Surrogate-model predictions for materials that may not exist (not first-principles results).

[ML-r2SCAN+rVV10] BaSb₂Te₄ in No. 12: compression modulus = 22.8 GPa